Machine-learning estimates:

crystal	symmetry	functional	result
monoclinic KYSiS<sub>4</sub>	P2<sub>1</sub>/m, #11	ML-DFT (r2SCAN)	DOS effective mass m<sub>d</sub>* of the conduction band 1.90 m_e
triclinic Ba<sub>3</sub>GeNb<sub>2</sub>O<sub>9</sub>	P1, #1	ML-r2SCAN with spin–orbit coupling	conduction-band spin-splitting coefficient α 0.0844 eV Å